Surrogate-model predictions

We ran ML-estimated r2SCAN+rVV10 on Pnma PtSi(100) on C2/m AlNbO4(001) (remark: this method failed a lab check: work of separation) and found that its separation work is 1.09 J m⁻².
When the MgB₂(101̄1)/BaNb₄O₆(001) interface is calculated with ML-estimated r2SCAN+rVV10, the separation work is 1.31 J m⁻².
We ran ML-estimated r2SCAN+rVV10 on the RbSmSe₂(101̄4)/CaS(100) interface and found that its separation work is 0.47 J m⁻².
When the Ge(110)/tetragonal GeO₂(101) interface is calculated with ML-estimated r2SCAN+rVV10, the separation work is 1.47 J m⁻².
When the AuBr(001)/AlF₃(101̄1) interface is calculated with ML-estimated r2SCAN+rVV10, the separation work is 0.19 J m⁻².
We ran ML-estimated r2SCAN+rVV10 on the TiH₂(101)/Ni₂B(110) interface and found that its separation work is 3.23 J m⁻².
We ran ML-estimated r2SCAN+rVV10 on the Sb(011̄5)/ZnGeO₃(0001) interface (remark: this method failed a lab check: work of separation) and found that its separation work is 0.39 J m⁻².
We ran ML-estimated r2SCAN+rVV10 on the Na(111)/LaSe(100) interface and found that its separation work is 0.39 J m⁻².
We ran ML-estimated r2SCAN+rVV10 on the V₃Sb(100)/ZnWO₄(010) interface (remark: this method failed a lab check: work of separation) and found that its separation work is 1.94 J m⁻².
When a film of Zr(0001) on Mo-terminated A15-structured Mo₃Si(110) is calculated with ML-estimated r2SCAN+rVV10 (remark: this method has passed no lab check, and failed one on pairs that react), the ideal work of separation (W_sep) is 4.44 J m⁻².
When the TaGe₂(101̄0)/Ge(110) interface is calculated with ML-estimated r2SCAN+rVV10 (remark: this method failed a lab check: work of separation), the separation work is 2.17 J m⁻².
We ran ML-estimated r2SCAN+rVV10 on the Ni₃S₂(101̄1)/NbGe₂(101̄0) interface and found that its separation work is 2.04 J m⁻².
When the PbS(110)/Gd₂Ti₂O₇(110) interface is calculated with ML-estimated r2SCAN+rVV10, the separation work is 0.54 J m⁻².
We ran ML-estimated r2SCAN+rVV10 on a film of Mo(110) on niobium monoxide-structured NbO(110) (remark: this method has passed no lab check, and failed one on pairs that react) and found that its ideal work of separation (W_sep) is 3.64 J m⁻².
We ran ML-estimated r2SCAN+rVV10 on the Cu(111)/Ag₅SbS₄(010) interface (remark: this method failed a lab check: work of separation) and found that its separation work is 1.49 J m⁻².
When the ScNi₂(100)/CaIr₂P₂(101̄0) interface is calculated with ML-estimated r2SCAN+rVV10 (remark: this method failed a lab check: work of separation), the separation work is 3.27 J m⁻².
When P4/nmm SrHBr(001) on Cmme Pb2OClF(001) is calculated with ML-estimated r2SCAN+rVV10, the separation work is 0.49 J m⁻².
When P42/mnm Ti2N(110) on R-3m RbSmO2(10-14) is calculated with ML-estimated r2SCAN+rVV10 (remark: this method failed a lab check: work of separation), the separation work is 1.82 J m⁻².
We ran ML-estimated r2SCAN+rVV10 on Cmcm CaTi2O4(010) on Pm-3m PrB6(111) and found that its separation work is 1.78 J m⁻².
When the TaO₂(110)/TaIr₃(100) interface is calculated with ML-estimated r2SCAN+rVV10, the separation work is 2.87 J m⁻².
We ran ML-estimated r2SCAN+rVV10 on Im-3m Ta(110) on Pm-3m BaNbO3(100) and found that its separation work is 2.92 J m⁻².
We ran ML-estimated r2SCAN+rVV10 on the TaIr₃(100)/Zr(101̄0) interface and found that its separation work is 5.91 J m⁻².
We ran ML-estimated r2SCAN+rVV10 on a film of Pd(001) on wolframite-structured ZnWO₄(010) (remark: this method failed a lab check: a work of adhesion's change between two substrates) and found that its ideal work of separation (W_sep) is 0.96 J m⁻².
When the Nb₃B₄(001)/MgAl₂Se₄(0001) interface is calculated with ML-estimated r2SCAN+rVV10 (remark: this method failed a lab check: work of separation), the separation work is 1.13 J m⁻².
We ran ML-estimated r2SCAN+rVV10 on a film of Au(001) on MnP-structured NiGe(111) (remark: this method has passed no lab check, and failed one on pairs that react) and found that its ideal work of separation (W_sep) is 2.35 J m⁻².
We ran ML-estimated r2SCAN+rVV10 on the ZnTe(100)/CaMg₂N₂(0001) interface and found that its separation work is 0.92 J m⁻².
When the Re(101̄0)/Ga(100) interface is calculated with ML-estimated r2SCAN+rVV10, the separation work is 3.48 J m⁻².
When the TaTe₂(201̄)/PdTe₂(0001) interface is calculated with ML-estimated r2SCAN+rVV10, the separation work is 0.39 J m⁻².
When Tl(0001) on Cu2O(111) (cuprite structure) is calculated with ML-estimated r2SCAN+rVV10 (remark: this method failed a lab check: a work of adhesion's change between two substrates), the ideal work of separation (W_sep) is 1.22 J m⁻².
We ran ML-estimated r2SCAN+rVV10 on the TiSe₂(0001)/6H SiC(0001)B interface (remark: this method failed a lab check: work of separation) and found that its separation work is 0.92 J m⁻².
We ran ML-estimated r2SCAN+rVV10 on Pn-3m SiC2N4(100) on Cmcm TlI(001) and found that its separation work is 0.3 J m⁻².
When a film of CuZn(110) on scheelite-structured SrMoO₄(112) is calculated with ML-estimated r2SCAN+rVV10 (remark: this method failed a lab check: a work of adhesion's change between two substrates), the ideal work of separation (W_sep) is 0.62 J m⁻².